Learned estimates of DFT results for possibly hypothetical materials (not first-principles results):

The (11-3) surface of KCuTe2 (P21/c) was studied in ML-r2SCAN+rVV10, where its specific surface energy equals 0.3 J/m2.
Within ML-r²SCAN, CoFe2WP2(110) surface (Pmn21) is found to have a specific surface energy of 2.0 J/m2.